Calculated results with some random noise added

At the approximate r²SCAN level, In hopping between interstitial positions in lanthana in P-3m1 (hexagonal, triply positive) (remark: The lowest form's or the saddle's largest moves, in the smaller cell and then in HSE06, add up to over 0.8 Å, so HSE06's value is less sure) shows an Em in the (0 0 1) plane of 1.31 eV.
At the approximate r²SCAN level, W hopping between interstitial positions in zirconium dioxide in P2₁/c (monoclinic, net charge +6) (remark: r2SCAN's barrier changed by -0.81 eV from the smaller supercell to the larger, so it may not be converged in the cell's size; The r2SCAN search in 96 sites also met a path whose top is at only about 2.0 eV) shows a migration barrier height along [1 0 1] of 2.07 eV.
According to approximate r²SCAN, the As–vacancy pair moving on the P sublattice in indium phosphide in F-43m (zinc-blende, singly positive) has a migration barrier for 3D diffusion of 3.17 eV.
At the approximate r²SCAN level, Ag migration by the interstitial mechanism in SnO2 in P42/mnm (rutile, charge +1) shows a migration barrier height along [0 0 1] of 0.29 eV.
According to approximate r²SCAN, the Sc–vacancy pair moving on the In sublattice in indium(III) oxide in Ia-3 (bixbyite, triply negative) has a migration barrier for 3D diffusion of 2.07 eV.
At the approximate r²SCAN level, Ni hopping between interstitial positions in gallium(III) oxide in C2/m (β-phase, doubly positive, unpaired electrons: 2) shows a migration barrier height along [0 1 0] of 0.07 eV.
According to approximate r²SCAN, Br hopping between interstitial positions in silicon nitride in P6₃/m (β-phase, singly positive) has a migration barrier height along [0 0 1] of 0.19 eV.
According to approximate r²SCAN, Ge hopping between interstitial positions in LAO in R-3c (rhombohedral, net charge 0) (remark: r2SCAN's barrier changed by -0.39 eV from the smaller supercell to the larger, so it may not be converged in the cell's size) has a migration barrier for 3D diffusion of 1.49 eV.